ML-DFT-r2SCAN predicts that the (201) surface of VZn13 (C2/m) has a ΔE_H* (r2SCAN) of -0.26 eV.
ML-DFT-r2SCAN gives C21H15ClO (Cc) (remark: without LO-TO splitting) a highest phonon wavenumber at q = 0 (without LO–TO splitting) of 3119 1/cm.
ML-r2SCAN+rVV10 predicts that In$_{8}$As$_{7}$N (F$\bar{4}$3m) has a B$_{0}$ of 64 GPa.
ML-DFT-r2SCAN predicts that SnGa$_{8}$GeSb$_{4}$Se$_{2}$ (P$\bar{1}$) has a high-frequency dielectric constant ε$_{∞}$ (r2SCAN) of 14.7.
ML-r2SCAN+rVV10 predicts that the WSi$_{2}$O$_{7}$(021) surface (C2) has a VBM depth below vacuum of 8.24 eV.
ML-DFT-HSE06 predicts that BaH$_{2}$P$_{2}$O$_{6}$·4H$_{2}$O (P$\bar{1}$) has an estimated E$_{gap}$ of 7.51 eV.
ML-DFT-r2SCAN gives NpAuNaSe$_{3}$ (P2$_{1}$/m) a formation energy from the elements of -1.18 eV atom⁻¹.
ML-DFT-r2SCAN predicts that In14Ga6Ag3Sn (P2/m) has a formation energy from the elements of 0.05 eV atom⁻¹.
ML-r2SCAN+U predicts that Pu$_{3}$CaRb$_{4}$O$_{12}$ (Im$\bar{3}$m) has a formation energy from the elements of -2.62 eV atom⁻¹.
ML-DFT-r2SCAN gives BiNi/a-HfO$_{2}$ (remark: a learned potential made the glass; this method failed a lab check) an effective metal work function of 4.42 eV.
ML-DFT-r2SCAN gives the (102) face of Tl2ZnSnTe4 (I-42m) a VBM depth below vacuum of 4.98 eV.
ML-r2SCAN with HSE06 band edges gives plutonium at the strontium position (Pu$_\text{Sr}$) in FeSr$_{2}$O$_{2}$I (R$\bar{3}$m) (remark: further charges may be stable) an ε(0/+) − E$_{v}$ of 1.87 eV.
ML-r2SCAN, quasi-harmonic to first order gives Mg$_{2}$CaSi$_{2}$O$_{7}$ (R3) a r2SCAN-calculated average linear thermal expansivity at room temperature of 5.0 ×10⁻⁶ K⁻¹.
ML-DFT-r2SCAN predicts that Nb$_{3}$CsO$_{7}$ (Pnma) has an electronic contribution to the dielectric constant of 5.36.
ML-DFT-HSE06 gives NiSb2O6 (P42/mnm) (remark: without LO-TO splitting) a highest phonon wavenumber at q = 0 (without LO–TO splitting) of 815 1/cm.
ML-r2SCAN+rVV10 with HSE06 band edges gives oxygen at the phosphorus position (O$_\text{P}$) in In$_{4}$CdP$_{4}$Se (R3m) (growth conditions giving the lowest defect formation energy) (remark: further charges may be stable) a formation energy for E$_{F}$ in the middle of the band gap of 1.41 eV.
ML-DFT-PBEsol predicts that the Ag$_{4}$PdSr(10$\bar{1}$0) surface (P$\bar{6}$m2) has a γ$_{surf}$ of 0.98 J/m2.
ML-DFT-r2SCAN gives NiZnN$_{2}$H$_{4}$F$_{2}$ (P2$_{1}$) a high-frequency dielectric constant ε$_{∞}$ (r2SCAN) of 2.86.
ML-r2SCAN+rVV10 gives monolayer ZrSe2 on Ta(110) an unrelaxed separation energy per unit area of 2.31 J/m2.
ML-DFT-r2SCAN gives Mn$_{4}$Sc$_{2}$Sb$_{6}$P (Pnma) a plasma energy of 2.32 eV.
ML-DFT-r2SCAN predicts that NiPd5Cu4 (Pbcn) has a B$_{0}$ of 177 GPa.
ML-r2SCAN+rVV10 predicts that non-crystalline (HfO$_{2}$)$_{0.518}$(La$_{2}$O$_{3}$)$_{0.176}$(WO$_{3}$)$_{0.165}$(SrO)$_{0.141}$ (remark: a learned potential made the glass) has a mass per unit volume of 7.31 g/cc.
ML-DFT-r2SCAN gives Pd$_{5}$Ni$_{4}$Sr (Cm) a plasma energy of 3.47 eV.
ML-r2SCAN with HSE06 band edges gives nickel at the copper position (Ni$_\text{Cu}$) in stannite SnBeCu$_{2}$S$_{4}$ (growth conditions giving the lowest defect formation energy) (remark: further charges may be stable) a formation energy for E$_{F}$ in the middle of the band gap of 0.58 eV.